1. Rb2Ge2Se5 [Pnma, #62]: ML-r2SCAN+rVV10 modulus of elasticity in shear 7.8 GPa
2. Sc2Ga2Hf5O16 [C2/m, #12]: ML-r²SCAN modulus of elasticity in shear 79 GPa
3. Pa2CoO6 [P21/m]: ML-r2SCAN+rVV10 modulus of elasticity in shear 60 GPa
4. Fe5Ni6 [I4/mmm, #139]: ML-r²SCAN modulus of elasticity in shear 84 GPa
5. ZrZnGa [P63/mmc]: ML-r²SCAN modulus of elasticity in shear 83 GPa
6. K3Na2NdPu2S12 [P-1]: ML-r²SCAN modulus of elasticity in shear 13.8 GPa
7. TiHfN [C2/m, #12]: ML-r²SCAN modulus of elasticity in shear 94 GPa
8. Na2BaCd4 [C2/m, #12]: ML-r²SCAN modulus of elasticity in shear 9.4 GPa
9. SrPd2BaS4 [I-42m, #121]: ML-r²SCAN modulus of elasticity in shear 21.4 GPa
10. Nb3Ta2W3 [Immm, #71]: ML-r²SCAN modulus of elasticity in shear 69 GPa
11. Na2Zn2Mo3O12 [P212121, #19]: ML-r2SCAN+U modulus of elasticity in shear 21.2 GPa
12. Pt2Ag3 [P1, #1]: ML-r2SCAN+rVV10 modulus of elasticity in shear 50 GPa